compound; functional; remark; work of interfacial separation [J/m2]
P-6m2 WC(11-20) on R-3m Sb(0001); ML-r2SCAN+rVV10; this method failed a lab check; 1.73
P63/mmc Dy(0001) on P4/nmm LaSF(001), fit 2; ML-r2SCAN+rVV10; this method failed a lab check; 1.68
Ta2GaC(0001) on SrTiO3(110); ML-r2SCAN+rVV10; this method failed a lab check; 2.47
Pb2ZrTiO6(110) [perovskite (100)] on LaN(100); ML-r2SCAN+rVV10; this method failed a lab check; 2.52
MgF2(110) on Ca4Bi2O(001); ML-r2SCAN+rVV10; this method failed a lab check; 0.55
NaF(100) on TlSbTe2(11-20); ML-r2SCAN+rVV10; this method failed a lab check; 0.21
Pa(110) on PrMg2(100); ML-r2SCAN+rVV10; this method failed a lab check; 2.02
WC(10-10) on AlInP2(001) [zincblende (100)], coincidence cell 4; ML-r2SCAN+rVV10; this method failed a lab check; 1.61
MgPd(111) on Ba4Sb2O(001); ML-r2SCAN+rVV10; this method failed a lab check; 1.34
Bi2Se3(0001) on FeP2(010); ML-r2SCAN+rVV10; this method failed a lab check; 0.41
Pnma SrZnO2(001) on R-3m RbErO2(0001); ML-r2SCAN+rVV10; this method failed a lab check; 0.30
NaF(100) on GeSe(100); ML-r2SCAN+rVV10; this method failed a lab check; 0.26
NiS(11-20) on AlInN2(100) [wurtzite (11-20)], coincidence cell 3; ML-r2SCAN+rVV10; this method failed a lab check; 1.45
Fm-3m HfN(100) on R-3m NaYS2(10-14); ML-r2SCAN+rVV10; this method failed a lab check; 0.99
Fm-3m CsH(100) on P4/mmm TaRu(101); ML-r2SCAN+rVV10; this method failed a lab check; 1.35
Pnma ZrPtGe(001) on R3m GeTe(11-20); ML-r2SCAN+rVV10; this method failed a lab check; 1.88